# Predictions of a model fitted to DFT for materials that may not exist (not calculations)

the (11-22) Zr4InSnN2 surface (space group #187) was studied in ML-r²SCAN, where its vacuum work function equals 3.6 eV.

SrCu5Ni11Rh (space group #99) was studied in ML-r²SCAN, where its estimated bandgap energy equals 0.0 eV.